Machine-learning estimates, not calculations

crystal & space group & system & theory & remark & result \\
\hline
theta-Al$_{2}$O$_{3}$ & - & tantalum replacing aluminum complexed with an aluminum vacancy & surrogate DFT-HSE06 & shallow levels aren't counted & transition level above valence band (0/-1) 1.52 eV \\
4H-SiC & - & hydrogen replacing carbon complexed with magnesium replacing silicon & estimated DFT-HSE06 & shallow levels aren't counted & transition level above valence band (0/-1) 0.97 eV \\
HfO$_{2}$ & Pca2$_{1}$, no. 29 & lithium replacing hafnium complexed with tantalum replacing hafnium & ML-estimated DFT-HSE06 & - & binding energy (positive if they attract) (Fermi level at the host's own trapped hole's level) 0.24 eV \\
Si & Fd-3m & Ga migration by the vacancy mechanism, diamond-cubic, on Si's site, paired with a vacancy of Si, charge +1 & estimated DFT-r2SCAN & - & migration barrier 1.44 eV \\